These calculated values have been blurred a little, so none is exact

| Formula | Space group | Case | Theory | Remark | Result |
|---|---|---|---|---|---|
| alpha-Al2O3 | R-3c | La on Al's site next to interstitial O | approximate HSE06 | the host may rearrange around O_i(+2) | pair binding energy (Fermi energy at the valence band edge, energy cost of separating the pair) 0.05 eV |
| wurtzite ZnO | - | oxygen vacancy paired with lithium replacing zinc | approximate HSE06 | Li_Zn probably holds its hole too weakly here | pair binding energy (Li_Zn⁻¹ + V_O⁺² -> (Li_Zn-V_O)⁺¹, energy cost of separating the pair) 1.43 eV |
| zinc-blende GaAs | - | hydrogen at an interstitial site paired with the gallium vacancy | approximate HSE06 | v_Ga–H_i can rearrange into a lower defect; v_Ga can rearrange into a lower defect | pair binding energy (V_Ga⁻¹ + Hᵢ⁺¹ -> (V_Ga-Hᵢ)⁰, energy cost of separating the pair) 1.89 eV |
| MgO | Fm3̄m, #225 | scandium replacing magnesium paired with lithium replacing magnesium | approximate HSE06 | - | pair binding energy (Li_Mg⁰ + Sc_Mg⁺¹ -> (Li_Mg-Sc_Mg)⁺¹, energy cost of separating the pair) 0.05 eV |
| ordered Hf₀.₅Zr₀.₅O₂ | Pc, #7 | hydrogen at an interstitial site paired with hydrogen at an interstitial site, chemically ordered alloy | approximate HSE06 | - | pair binding energy (Fermi level at the host's own trapped hole's level, energy cost of separating the pair) -0.2 eV |
| beta-Ga2O3 | C2/m | Li on Ga's site next to Ti on Ga's site | approximate HSE06 | - | pair binding energy (Li_Ga⁺¹ + Ti_Ga⁺¹ -> (Li_Ga-Ti_Ga)⁺², energy cost of separating the pair) -0.09 eV |
| cuprite Cu₂O | - | oxygen vacancy paired with nitrogen replacing oxygen | approximate HSE06 | - | pair binding energy (N_O⁻¹ + V_O⁰ -> (N_O-V_O)⁻¹, energy cost of separating the pair) -0.03 eV |
| molybdenite (MoS₂) | P6₃/mmc, #194 | hydrogen at an interstitial site paired with fluorine replacing sulfur | approximate HSE06 | - | pair binding energy (F_S⁰ + Hᵢ⁰ -> (F_S-Hᵢ)⁰, energy cost of separating the pair) 1.01 eV |
| diamond cubic Si | Fd3̄m, #227 | substitutional antimony paired with substitutional sulfur | approximate HSE06 | - | pair binding energy (S_Si⁰ + Sb_Si⁺¹ + e⁻ -> (S_Si-Sb_Si)⁰, energy cost of separating the pair) 1.64 eV |
| alpha-quartz GeO2 | P3121 | P on Ge's site next to Si on Ge's site | approximate HSE06 | P_Ge–Si_Ge(-1) has rearranged away from the named sites; the host may rearrange around P_Ge–Si_Ge(-1); the host may rearrange around P_Ge(-1) | pair binding energy (P_Ge⁻¹ + Si_Ge⁰ -> (P_Ge-Si_Ge)⁻¹, energy cost of separating the pair) -0.23 eV |
| rutile TiO₂ | P4₂/mnm, #136 | magnesium replacing titanium paired with gallium replacing titanium | approximate HSE06 | sensitive to the host's soft mode; the host may rearrange around Ga_Ti–Mg_Ti(+2) | pair binding energy (Ga_Ti⁺¹ + Mg_Ti⁰ + h⁺ -> (Ga_Ti-Mg_Ti)⁺², energy cost of separating the pair) 0.43 eV |
| diamond-cubic Ge | Fd3̄m, #227 | substitutional bismuth paired with substitutional bismuth | approximate HSE06 | - | pair binding energy (Bi_Ge⁺¹ + Bi_Ge⁺¹ + 2 e⁻ -> (Bi_Ge-Bi_Ge)⁰, energy cost of separating the pair) 0.36 eV |
| monoclinic ZrO₂ | P2₁/c, #14 | nitrogen replacing oxygen paired with carbon replacing oxygen | approximate HSE06 | C_O(+6) may not be converged; a level of C_O–N_O may be missing | pair binding energy (C_O⁺⁶ + N_O⁻¹ -> (C_O-N_O)⁺⁵, energy cost of separating the pair) 3.3 eV |
| bixbyite Y₂O₃ | - | oxygen self-interstitial paired with the oxygen self-interstitial | approximate HSE06 | - | pair binding energy (Oᵢ⁰ + Oᵢ⁰ -> (Oᵢ-Oᵢ)⁰, energy cost of separating the pair) 0.33 eV |
| 2H-AlN | - | silicon replacing aluminum paired with gallium replacing aluminum | approximate HSE06 | - | pair binding energy (Ga_Al⁰ + Si_Al⁺¹ -> (Ga_Al-Si_Al)⁺¹, energy cost of separating the pair) -0.2 eV |
| monoclinic HfO₂ | P2₁/c, #14 | copper at an interstitial site paired with zirconium replacing hafnium | approximate HSE06 | - | pair binding energy (Zr_Hf⁰ + Cuᵢ⁺² -> (Zr_Hf-Cuᵢ)⁺², energy cost of separating the pair) -0.15 eV |